Estimates, from a fitted model

For each compound: ML-estimated static permittivity; ML-estimated Debye temperature θ_D [kelvin]; ML-estimated enthalpy of formation ΔH_f [eV/at.]; ML-estimated mean atomic volume [Å³]
Bi10Ge2Se17 = 101, 170, -0.32, 27.5
S3SrV = 20.6, 290, -1.53, 20.4
Ba3N2OZn = 42.8, 230, -1.23, 22.2
LiScW2O8 (lithium scandium tungstate) = 16.3, 390, -2.66, 11.35
Sr3NiNb2O9 (strontium nickel niobate) = 29.5, 470, -2.98, 12.63
P2Se6Sr = 10.2, 180, -0.66, 27.1
Ca3O12Ta3Tm = 28.5, 450, -3.41, 12.68
NbO6TiYb = 27.2, 490, -3.36, 11.75